In place of calculations or measurements, all entries below give a machine-learned model's estimate of what the named method would yield. Some random noise has been added.

The ML-predicted HSE06 prediction for the interstitial detachment energy (cost of moving the added interstitial far from the cluster, all species neutral) of the dopant-decorated vacancy BV in Ge after capturing interstitial Ag is about 4.17 eV.
Property: binding energy (separated minus paired, all defects neutral); system: Cr at a site normally held by Ge and Al on a host lattice site in adjacent positions in the Ge lattice; ML-predicted HSE06 value: 0.3 eV.
As for Si (Fd-3m) containing the Pd_i defect attached to the dopant-decorated vacancy Al3V, the trapping energy (energy released when the neutral cluster binds one more neutral interstitial) with ML-predicted HSE06 comes out at 2.73 eV.
The binding energy (neutral pair relative to its separate neutral parts, positive if bound) that ML-predicted HSE06 assigns to the nearest-neighbour pair of substitutional Mn and the Sn-on-Ge substitution in germanium is 0.1 eV.
Density functional theory with ML-predicted HSE06 puts the neutral-pair binding energy (positive when the pair is more stable than its separate neutral parts) for In substituting for Ge and a single W interstitial on neighbouring sites in SiGe (F-43m) at 1.24 eV.
The entry for a vacancy with one Sn and two Sb on neighbouring lattice sites in silicon records the ML-predicted HSE06 total association energy (energy released when the vacancy and all dopants come together, all species neutral) as 3.9 eV.
We report the ML-predicted HSE06 binding energy (drop in energy from two distant neutral defects to one neutral pair) for the nearest-neighbour configuration of one Na atom in an interstitial position and substitutional Pd on the Ge site in germanium as about 1.42 eV.
ML-predicted HSE06 puts the neutral-state binding energy for a defect pair in Si (Fd-3m) with substitutional Cr next to the vanadium interstitial at 3.07 eV.
As for the nearest-neighbour pair of the Y_Ge substitutional defect and the Au interstitial in SiGe, ordered as zinc blende (the real alloy is random), the defect binding energy (pair and separate parts all uncharged, positive means bound) with ML-predicted HSE06 comes out at about 2.8 eV.
The ML-predicted HSE06 number for the cluster binding energy (isolated neutral vacancy and dopants minus the neutral cluster) of the SiSbV cluster in germanium is about 1.5 eV.
The ML-predicted HSE06 number for the trap binding energy (last interstitial only, all species neutral, positive if trapped) of a dopant-vacancy complex of composition Si2V in germanium with the Zr interstitial attached is about 3.06 eV.
Density functional theory with ML-predicted HSE06 puts the neutral complex binding energy for the first-neighbour pair formed by Fe at a site normally held by Ge and a single Au atom replacing Ge in Ge (Fd-3m) at 0.3 eV.
Entry for As substituting for Ge and a single Li atom replacing Ge in adjacent positions in the SiGe, ordered as zinc blende (the real alloy is random) lattice: ML-predicted HSE06 complex binding energy (sum of the two neutral formation energies minus that of the neutral pair) = about 1.4 eV.
